Approximate values: calculated results with some random noise added.

The approximate DFT-HSE06 data give the binding energy (positive if they attract) (between neutral defects) for the (O$_{C}$ + Mg$_{Si}$) complex in 4H-silicon carbide (No. 186) as 6.00 eV.
Our approximate r²SCAN+rVV10 with HSE06 band edges estimate of the electron barrier from the lower sheet into the upper for monolayer phosphorene stacked on monolayer Mo$_{x}$W$_{1-x}$S$_{2}$ (x = 0.75) is -0.1 eV.
Note that the approximate DFT-r2SCAN free energy of segregation to grain boundaries for Ba in the Al matrix (T = 450 K) is about -2.58 eV.
For S migration by the interstitial mechanism in AlAs (F-43m, zinc-blende, charge -2), we find the approximate DFT-HSE06 migration barrier (in all three dimensions) to be about 1.55 eV.
We report the approximate r²SCAN+rVV10 with HSE06 band edges valence offset (film less substrate) for P-4m2 AlInAs2(100) [zincblende (110)] on P42/mnm MgF2(110) as 6.11 eV.
The predicted binding energy (positive if they attract) (between neutral defects) for Al on Si's site next to vanadium (V, which isn't a vacancy) on Si's site in 4H-SiC (P63mc), using approximate DFT-HSE06, is about 1.61 eV.
What does approximate DFT-HSE06 give for the migration barrier (within the (0 0 1) plane) of the carbon–vacancy pair moving on the oxygen sublattice in beryllium oxide (No. 186, wurtzite, charge state 0)? 3.0 eV.
The table lists the approximate HSE06 with spin–orbit coupling hole barrier from the first layer into the second for the In$_{0.8125}$Al$_{0.1875}$As$_{0.5}$P$_{0.5}$/In$_{x}$Ga$_{1-x}$As (x = 0.5) interface on InP(001) as about -0.38 eV.
Approximate DFT-r2SCAN | the Si-on-Si$_{0.75}$Ge$_{0.25}$(001) heterojunction with Pb incorporated on an interfacial Ge or Si lattice site (1.66×10¹⁴/cm²) (remark: the alloy is an ordered stand-in) | segregation energy (from the interior of Si0.75Ge0.25) | 0.04 eV
We report the approximate DFT-HSE06 metastable transition level below conduction band (0/-1) for the (P$_{Te}$ + P$_{Te}$) complex in zinc-blende ZnTe (remark: a level of P_Te–P_Te(-1) may be missing; a lower state of P_Te–P_Te(-1) may be missing) as about 1.7 eV.
The short answer is that the approximate DFT-r2SCAN solute-vacancy binding energy (positive if they attract) for the platinum–vacancy pair moving on the gold sublattice in gold (No. 225, fcc) is about 0.04 eV.
Approximate DFT-HSE06 predicts the binding energy (positive if they attract) (Ti_Si(0) + v_N(+1) → Ti_Si–v_N(+1)) for the (V$_{N}$ + Ti$_{Si}$) complex in beta-silicon nitride to be 0.5 eV.
Approximate r²SCAN (Ansatz, on a learned potential's structure, grain ang: 15, mesh ang: 32, relaxed ang: 11) segregation energy per defect for a Σ9(114) boundary in tungsten with oxygen occupying interstice 1 in a simulation cell 2 times the base size: about -2.39 eV.
For substitutional S on Ge or Si sites at the Si$_{0.5}$Ge$_{0.5}$/Si(111) interface (1.95×10¹⁴/cm²) (remark: the alloy is an ordered stand-in), the energy relative to the main interface site (in place of Si, in the third atomic layer of Si) expected from approximate DFT-r2SCAN is about 0.04 eV.
